Surrogate-model predictions

| crystal | symmetry | system | functional | remark | result |
|---|---|---|---|---|---|
| θ-Al2O3 | - | C_O substitutional defect as a nearest neighbour of N occupying one O site | ML-HSE06 | - | binding energy when E_F lies at the conduction band's bottom -0.67 eV |
| wurtzite GaN | - | nearest-neighbor pair of a H atom at an interstitial site and Hf substituting for Ga | ML-estimated HSE06 | shallow levels aren't counted | +2/0 charge-state transition energy above the VBM 2.1 eV |
| baddeleyite-type HfO2 | - | N_O-Sn_Hf complex | estimated HSE06 | shallow levels aren't counted | transition level for +5/+4 relative to the VBM 0.57 eV |
| α-quartz SiO2 | - | complex of Na on the Si site and Sc substituting for Si | estimated HSE06 | - | reaction energy gain for Na_Si(-3) + Sc_Si(-1) → Na_Si–Sc_Si(-4) -1.87 eV |
| diamond-cubic Ge | Fd-3m | 1NN complex of a single Au atom replacing Ge with P on the Ge sublattice | surrogate HSE06 | shallow levels aren't counted | E(0/-1) − E_VBM 0.44 eV |
| diamond | - | As on C's site next to interstitial Cu | ML-predicted HSE06 | shallow levels aren't counted | transition level above valence band (+1/0) 2.68 eV |
| Hf0.5Zr0.5O2 in hafnia's polar orthorhombic form, with Hf and Zr in alternate (001) planes | - | Sc at a site normally held by Zr and one Ag atom in place of a host Zr atom on neighbouring sites | ML-predicted HSE06 | - | pair binding energy for a Fermi level at mid-gap -0.33 eV |
| zinc-blende AlAs | - | interstitial Nb atoms in charge state +4 | ML-predicted r2SCAN | - | long-range migration barrier 2.01 eV |
| monoclinic ZrO2 | - | first-neighbour pair formed by the Mg-on-Zr substitution and one Na atom in place of a host Zr atom | ML-estimated HSE06 | shallow levels aren't counted | ε(-1/-3) − E_V 1.64 eV |
| c-Si | - | interstitial Co next to interstitial F | ML-estimated HSE06 | - | binding energy (positive if they attract) (between neutral defects) 1.57 eV |
| wurtzite AlN | - | single Na atom replacing Al immediately neighbouring As on the N sublattice | ML-predicted HSE06 | shallow levels aren't counted | location of ε(0/-1) above the valence band edge 2.25 eV |
| MoS2 | - | Be interstitial carrying total charge 0, bulk 2H | surrogate r2SCAN | - | migration barrier 1.01 eV |
| zinc-blende SiGe | F-43m | Zn at a site normally held by Si adjacent to the Sn-on-Ge substitution, an ordered alloy | ML-estimated HSE06 | shallow levels aren't counted | energy of the -1/-2 transition below the conduction band bottom 0.58 eV |
| CuAu-type InGaAs2 | - | Si on Ga's site next to Zr on In's site, an ordered alloy | surrogate HSE06 | - | binding energy in the neutral charge state -0.27 eV |
| 4H-SiC | - | Ta_i in charge state +4 | ML-predicted r2SCAN | - | kinetic barrier to long-range diffusion 2.06 eV |
| cubic GaAs | - | P_Ga-Te_As pair | estimated HSE06 | - | binding energy for P_Ga(+2) + Te_As(+1) → P_Ga–Te_As(+3) -0.96 eV |